{"compound": "Co₂CeLaSb₂O₂", "space_group": "P4mm, tetragonal", "method": "ML-HSE06", "estimated band gap [eV]": 0.00}
{"compound": "neodymium copper antimonide (Nd₄Cu₃Sb₈)", "space_group": "Pban, orthorhombic", "method": "ML-HSE06", "remark": "4f levels left out", "estimated band gap [eV]": 0.00}
{"compound": "Nb₂Pt₂GeGa", "space_group": "Pm, monoclinic", "method": "ML-HSE06", "estimated band gap [eV]": 0.39}
{"compound": "CoMnIn2O6", "space_group": "Pm", "method": "ML-HSE06", "estimated band gap [eV]": 2.05}
{"compound": "barium strontium ruthenium oxide (BaSrRuO₅)", "space_group": "Pm, monoclinic", "method": "ML-HSE06", "estimated band gap [eV]": 1.59}
{"compound": "TlS₂AtO₈", "space_group": "Pm, monoclinic", "method": "ML-HSE06", "estimated band gap [eV]": 3.77}
{"compound": "actinium silver antimonide (Ac₃Ag₃Sb₄)", "space_group": "I4̄3d, cubic", "method": "ML-HSE06", "estimated band gap [eV]": 0.87}
{"compound": "BTe₂O₄F₃", "space_group": "Pc, monoclinic", "method": "ML-HSE06+D3", "estimated band gap [eV]": 5.30}
{"compound": "ordered MgSe₀.₅Te₀.₅", "space_group": "R3̄m, rhombohedral", "method": "ML-G0W0 with spin-orbit coupling", "estimated band gap [eV]": 1.75}
{"compound": "RbLaPaTe3Cl2", "space_group": "P31m", "method": "ML-HSE06", "estimated band gap [eV]": 2.19}
{"compound": "K₂S (dipotassium monosulfide)", "space_group": "Pnma, orthorhombic", "method": "ML-HSE06", "estimated band gap [eV]": 3.46}
{"compound": "Ba2AgSi3", "space_group": "Fddd", "method": "ML-HSEsol", "estimated band gap [eV]": 0.00}
{"compound": "ReSb₅O₂₈Cr₄", "space_group": "R3, rhombohedral", "method": "ML-HSE06", "estimated band gap [eV]": 3.27}
{"compound": "Sc23WSe24S24", "space_group": "P1", "method": "ML-HSE06", "estimated band gap [eV]": 1.36}
{"compound": "C5H4INO", "space_group": "P-1", "method": "an ML model of an optimally tuned hybrid with spin-orbit coupling", "estimated band gap [eV]": 4.53}
{"compound": "potassium lithium lead oxide (KLiPbO₃)", "space_group": "Pnma, orthorhombic", "method": "ML-HSE06", "estimated band gap [eV]": 2.65}
{"compound": "calcium gallium niobium oxide (CaGaNbO₅)", "space_group": "P2₁/c, monoclinic", "method": "ML-HSE06", "estimated band gap [eV]": 4.87}
{"compound": "magnesium chromium indium nitride (Mg₆CrIn₂₉N₃₅)", "space_group": "P2₁, monoclinic", "method": "ML-GW (G0W0@r²SCAN)", "estimated band gap [eV]": 1.10}
{"compound": "La₄CaSi₄Te₄S₄O₃₃", "space_group": "P1̄, triclinic", "method": "ML-DD-RSH-CAM with spin-orbit coupling", "estimated band gap [eV]": 6.71}
{"compound": "defect chalcopyrite zinc aluminum telluride", "method": "ML-DD-RSH-CAM with spin-orbit coupling", "estimated band gap [eV]": 2.45}
{"compound": "magnesium rhodium niobium oxide (Mg₂RhNbO₆)", "space_group": "P2₁/c, monoclinic", "method": "ML-HSE06", "estimated band gap [eV]": 2.95}
{"compound": "pyrite copper disulphide", "method": "ML-HSE06", "estimated band gap [eV]": 0.00}
{"compound": "CaTh3ScAg6As7", "space_group": "P-4m2", "method": "ML-HSE06", "estimated band gap [eV]": 0.00}
{"compound": "terbium nickel oxide (Tb₂Ni₂O₇)", "space_group": "Fd3̄m, cubic", "method": "ML-HSE06", "remark": "4f levels left out", "estimated band gap [eV]": 1.72}
{"compound": "Cu8TiGe7O8N8", "space_group": "P2", "method": "ML-HSE06", "estimated band gap [eV]": 2.46}
{"compound": "NaO (disodium peroxide)", "space_group": "Cm, monoclinic", "method": "ML-HSE06", "estimated band gap [eV]": 4.03}
{"compound": "BeSiAs₂", "space_group": "Cmc2₁, orthorhombic", "method": "ML-DD-RSH-CAM with spin-orbit coupling", "estimated band gap [eV]": 1.37}
{"compound": "Zr₂SbSe₂", "space_group": "R3̄m, rhombohedral", "method": "ML-HSE06", "estimated band gap [eV]": 0.00}
{"compound": "copper nickel titanium oxide (Cu₇NiTi₈O₂₄)", "space_group": "Pm3̄m, cubic", "method": "ML-HSE06", "estimated band gap [eV]": 1.85}
{"compound": "strontium titanium technetium oxide (Sr₁₅Ti₆Tc₄O₃₅)", "space_group": "Immm, orthorhombic", "method": "ML-HSE06", "estimated band gap [eV]": 2.09}
{"compound": "TaHTe₂", "space_group": "R3m, rhombohedral", "method": "ML-HSE06", "estimated band gap [eV]": 1.72}
{"compound": "C₁₈H₁₂Br₂", "space_group": "P2₁/c, monoclinic", "method": "ML-HSE06", "estimated band gap [eV]": 3.18}